Estimates, from a fitted model

# ML-estimated a-axis length [nm]
OCdNi4 [F-43m] is 0.582
tetragonal LuCu₃.₆Pd₀.₄ intermetallic [#87] is 0.75
cubic K₄GeTe₄ [#218] is 1.09
hexagonal GdPtSi (gadolinium platinum silicide) [#191] is 0.444
rhombohedral LiWO₃ (lithium tungsten oxide) [#161] is 0.495
tetragonal SrPdIrF (strontium palladium iridium fluoride) [#129] is 0.457
tetragonal CeH₃CSeO₇ [#78] is 0.74
rhombohedral DyMgAlO₄ (dysprosium magnesium aluminum oxide) [#166] is 0.394